Machine-learning estimates, not calculations

Compound  Space group  Case  Theory  Remark  Result
w-AlN  -  pair made of Al-site Zr and Al-site Na  ML-predicted HSE06  -  E$_b$ (positive means attraction) for Na$_{Al}$[0] + Zr$_{Al}$[1+] -> (Na$_{Al}$-Zr$_{Al}$)[1+] 0.43 eV
ZB GaAs  -  pair made of As-site Si and As-site F  estimated HSE06  -  E$_b$ (positive means attraction) for neutral defects 1.15 eV
4H-SiC  -  pair made of the Ni interstitial and Si-site Ge  surrogate HSE06  shallow levels aren't counted  E(2+/1+) - E$_{VBM}$ 0.12 eV
m-HfO$_2$  -  pair made of the Co interstitial and Hf-site Mg  ML-HSE06  -  E$_b$ (positive means attraction) for Mg$_{Hf}$[2-] + Co$_{i}$[1-] -> (Mg$_{Hf}$-Co$_{i}$)[3-] 0.21 eV
diamond cubic Si  Fd-3m  interstitial Be next to interstitial Cu  ML-HSE06  shallow levels aren't counted  E(1+/0) - E$_{VBM}$ 0.99 eV
romarchite (SnO)  -  pair made of the Fe interstitial and an O-on-Sn antisite  estimated HSE06  shallow levels aren't counted  E(2+/1+) - E$_{VBM}$ 0.48 eV
alpha-quartz SiO$_2$  P3$_2$21, trigonal  pair made of the K interstitial and the H interstitial  ML-predicted HSE06  -  E$_b$ (positive means attraction) for Fermi level at the conduction band minimum -0.38 eV
theta-Al$_2$O$_3$  -  pair made of the Ni interstitial and Al-site Re  estimated HSE06  shallow levels aren't counted  E(1+/0) - E$_{VBM}$ 3.9 eV
beta-Si$_3$N$_4$  -  pair made of the Be interstitial and N-site As  ML-estimated HSE06  -  E$_b$ (positive means attraction) for Fermi level at the valence band maximum -0.94 eV
beta-Ga$_2$O$_3$  -  pair made of the Be interstitial and a Ga vacancy  ML-HSE06  shallow levels aren't counted  E(2+/1+) - E$_{VBM}$ 0.77 eV
WSe2  P63/mmc  Si migration by the interstitial mechanism, bulk 2H, charge 0  ML-r2SCAN  -  migration barrier 0.96 eV
2H-WS$_2$  P6$_3$/mmc, hexagonal  pair made of the vanadium interstitial and W-site Cu  ML-predicted HSE06  -  E$_b$ (positive means attraction) for Cu$_{W}$[2-] + vanadium$_{i}$[1+] -> (Cu$_{W}$-vanadium$_{i}$)[1-] 2.64 eV